Machine-learning estimates, not calculations

## Ag2BaGeS4(100) covered by Co2MnGe(111)
estimated r2SCAN+rVV10 results
remark: this method failed a lab check: work of separation
work of separation: 2 J/m^2

## IrO2(100) covered by TiRu(111)
estimated r2SCAN+rVV10 results
work of separation: 4.9 J/m^2

## Sn2S3(001) covered by Pt(111)
estimated r2SCAN+rVV10 results
remark: this method failed a lab check: work of separation
work of separation: 1.4 J/m^2

## Al(100) covered by GdSb(100)
estimated r2SCAN+rVV10 results
work of separation: 1.4 J/m^2

## InGaSb2(100) [zincblende (110)] covered by Ca2AsI(10-14)
estimated r2SCAN+rVV10 results
work of separation: 0.6 J/m^2

## monoclinic HfZrO4(102) [ferroelectric hafnia (210)] covered by RuP2(010)
estimated r2SCAN+rVV10 results
work of separation: 1.2 J/m^2

## GaBO3(10-11) covered by KCl(110)
estimated r2SCAN+rVV10 results
work of separation: 0.4 J/m^2

## Ni3Se2(01-12) covered by Au(100)
estimated r2SCAN+rVV10 results
work of separation: 1 J/m^2

## rhombohedral InSe(0001) covered by RbLaSe2(0001)
estimated r2SCAN+rVV10 results
work of separation: 0.2 J/m^2

## Ag3AsS4(010) covered by HfTe2(0001)
estimated r2SCAN+rVV10 results
remark: this method failed a lab check: work of separation
work of separation: 0.3 J/m^2

## Pm-3m AuZn(100) on Fm-3m ZrB12(110)
estimated r2SCAN+rVV10 results
work of separation: 3 J/m^2

## I41md NbAs(101) on Cmcm Nb2B3(010)
estimated r2SCAN+rVV10 results
work of separation: 3.5 J/m^2

## MoSi2(101) covered by Pd2Si(0001)
estimated r2SCAN+rVV10 results
work of separation: 3.2 J/m^2

## ZnSiAs2(100) covered by Co2FeAl(100)
estimated r2SCAN+rVV10 results
remark: this method failed a lab check: work of separation
work of separation: 2.7 J/m^2

## ScAuSn(110) covered by CaF2(110)
estimated r2SCAN+rVV10 results
work of separation: 1 J/m^2

## CuAlSe2(110) covered by Ga2Se3(010)
estimated r2SCAN+rVV10 results
work of separation: 1.2 J/m^2